Crystal  Theory  n-SBH [eV]
Cu$_3$Au(111) bonded to baddeleyite-type HfO$_2$(111)  ML-r²SCAN+rVV10 with HSE06 band edges  1.92